Machine-learning estimates, not calculations

Task: estimate the ML-estimated r2SCAN+rVV10 result for the TiAl₃(101) (I4/mmm)/CoPt(001) (P4/mmm) interface.
Answer: W_sep 4.37 J m⁻²

Task: estimate the ML-estimated r2SCAN+rVV10 result for P6/mmm FeSn(0001) on P63/mmc Be(0001).
Answer: W_sep 3.51 J m⁻²

Q: What does ML-estimated r2SCAN+rVV10 give for Fd-3m Ti2C(110) on Fd-3m MgRh2O4(110) (remark: this method failed a lab check: work of separation)?
A: The W_sep is 6.56 J m⁻².

Task: estimate the ML-estimated r2SCAN+rVV10 result for R-3c Ni3C(10-14) on Im-3m W(110).
Answer: W_sep 4.93 J m⁻²

Q: What does ML-estimated r2SCAN+rVV10 give for Pm-3n Nb3Pt(110) on I-42d CuGaS2(110) (remark: this method failed a lab check: work of separation)?
A: The W_sep is 2.9 J m⁻².

Task: estimate the ML-estimated r2SCAN+rVV10 result for the CoAsS(010) (Pca2₁)/Rb₂HgO₂(101) (I4/mmm) interface.
Answer: W_sep 0.25 J m⁻²

Q: What does ML-estimated r2SCAN+rVV10 give for the Ir₂Si(010) (Pnma)/Cr₃C(011) (Pnma) interface?
A: The W_sep is 5.21 J m⁻².

Task: estimate the ML-estimated r2SCAN+rVV10 result for the LaZn(110) (Pm3̄m)/Xe(110) (Fm3̄m) interface (remark: this method failed a lab check: work of separation).
Answer: W_sep 0.16 J m⁻²

Q: What does ML-estimated r2SCAN+rVV10 give for the IrO₂(110) (P4₂/mnm)/Ga(001) (Cmce) interface?
A: The W_sep is 2.29 J m⁻².

Task: estimate the ML-estimated r2SCAN+rVV10 result for the BaSe(100) (Fm3̄m)/PrBr₃(112̄0) (P6₃/m) interface.
Answer: W_sep 0.21 J m⁻²

Task: estimate the ML-estimated r2SCAN+rVV10 result for Im-3m Na(110) on Im-3m Ta(111).
Answer: W_sep 1.4 J m⁻²

Q: What does ML-estimated r2SCAN+rVV10 give for Pm-3m TmIn3(110) on P4/nmm SnO(001) (remark: this method failed a lab check: work of separation)?
A: The W_sep is 0.74 J m⁻².

Q: What does ML-estimated r2SCAN+rVV10 give for the PbTi₃O₇(001) (P2₁/m)/Ba₂PCl(101̄4) (R3̄m) interface?
A: The W_sep is 1.03 J m⁻².

Task: estimate the ML-estimated r2SCAN+rVV10 result for Pnma NiSi(111) on R-3m CdCN2(11-20) (remark: this method failed a lab check: work of separation).
Answer: W_sep 1.37 J m⁻²

Q: What does ML-estimated r2SCAN+rVV10 give for the BaNbO₃(100) (Pm3̄m)/Ti₂GaC(0001) (P6₃/mmc) interface?
A: The W_sep is 2.8 J m⁻².

Task: estimate the ML-estimated r2SCAN+rVV10 result for the NbIr₃(110) (Pm3̄m)/NbRu(101) (P4/mmm) interface.
Answer: W_sep 5.63 J m⁻²

Task: estimate the ML-estimated r2SCAN+rVV10 result for the Ti₈C₅(011̄5) (R3̄m)/In(001) (I4/mmm) interface.
Answer: W_sep 2.42 J m⁻²

Task: estimate the ML-estimated r2SCAN+rVV10 result for the CaNb₂O₆(100) (Pbcn)/ZnF₂(100) (P4₂/mnm) interface.
Answer: W_sep 0.66 J m⁻²

Q: What does ML-estimated r2SCAN+rVV10 give for the LiB₃O₅(100) (Pna2₁)/SrMoO₄(112) (I4₁/a) interface?
A: The W_sep is 0.84 J m⁻².

Task: estimate the ML-estimated r2SCAN+rVV10 result for the ZnTe(111)B (F4̄3m)/CdSe(0001)A (P6₃mc) interface.
Answer: W_sep 1.26 J m⁻²

Q: What does ML-estimated r2SCAN+rVV10 give for the Cu₂CdSnS₄(001) (I4̄2m)/CaTiO₃(010) (Pnma) interface?
A: The W_sep is 0.85 J m⁻².

Q: What does ML-estimated r2SCAN+rVV10 give for the CoSi₂(111) (Fm3̄m)/CoF₂(100) (P4₂/mnm) interface (remark: this method failed a lab check: work of separation)?
A: The W_sep is 0.74 J m⁻².

Q: What does ML-estimated r2SCAN+rVV10 give for the NiB(010) (Cmcm)/LaCuO₂(011̄2) (R3̄m) interface (remark: this method failed a lab check: work of separation)?
A: The W_sep is 1.19 J m⁻².

Task: estimate the ML-estimated r2SCAN+rVV10 result for the Ta₂GaC(0001) (P6₃/mmc)/In₆WO₁₂(112̄0) (R3̄) interface (remark: this method failed a lab check: work of separation).
Answer: W_sep 3.21 J m⁻²